* ThONH (P21/m), (110) surface: ML-r2SCAN+rVV10 VBM depth below vacuum 4.61 eV
* hexagonal AuSn4 (10-10) (P6/mmm, #191): ML-r²SCAN work function Φ 4.18 eV
* Ba(10-11) (P63/mmc) on a trigonal Ge2Sb2Te5(0001) substrate: ML-r2SCAN+rVV10 with HSE06 band edges (remark: this method failed a lab check) Schottky barrier Φn -0.05 eV
* cubic ThTe(110) deposited on tetragonal LiOH(001): ML-r2SCAN+rVV10 (remark: this method failed a lab check) W_sep 0.68 J m⁻²
* cubic CdSe(100) deposited on orthorhombic CaH2(100): ML-r2SCAN+rVV10 with HSE06 band edges valence band step from the substrate to the film 0.68 eV
* trigonal SnGeSe2 (P3m1, #156): ML-r2SCAN+rVV10 mean κ_lat at 300 K with no phonon–isotope scattering (r2SCAN phonon BTE) 1.82 W/(m K)
* In0.1875Al0.8125As0.125P0.875/AlAs, coherently strained to (001)-oriented In0.125Ga0.875P: ML-HSE06 + spin-orbit coupling (remark: this method failed a lab check) conduction band step from the first layer to the second layer 0.04 eV
* monoclinic CsRb7Mn4Cl4F18 (C2, #5): ML-r2SCAN+U+rVV10 (remark: without LO-TO splitting) highest optical phonon frequency at Γ 652 cm⁻¹
* amorphous Si67Co33 oxynitride with 39% N: ML-r2SCAN with HSE06's shift (remark: a learned potential made the glass; this method failed a lab check) estimated E_Tauc 3.93 eV
* La3YSi3Tc (I4/mmm): ML-r²SCAN intraband plasma frequency 2.24 eV
* tetragonal AgHg2AlS4 (0 0 1) (I-42m, #121): ML-r2SCAN+rVV10 VBM depth below vacuum 5.81 eV
* Zn0.8125Mg0.1875O/In0.0625Al0.5Ga0.4375N, coherently strained to (10−10)-oriented ZnO: ML-HSE06 + spin-orbit coupling (remark: this method failed a lab check) valence band step from the second layer to the first layer 0.11 eV
* amorphous Hf54Al20Sc19Ta7 oxide: ML-r2SCAN+rVV10 (remark: a learned potential made the glass) E 145 GPa
* cubic BaMg3Hg2Sb4 (I-43m, #217), Rb atom occupying a Ba lattice site: ML-DD-RSH-CAM (remark: further charges may be stable) charge-state transition level (0/1−) referenced to the VBM 0.00 eV
* cubic Ca2NF (Fd-3m, #227), O atom occupying a N lattice site: ML-HSE (remark: further charges may be stable) charge-state transition level (1+/0) referenced to the VBM 2.62 eV
* a-SiO2 with a MoRu overlayer: ML-r²SCAN (remark: a learned potential made the glass; this method failed a lab check) effective workfunction Φ_eff 4.14 eV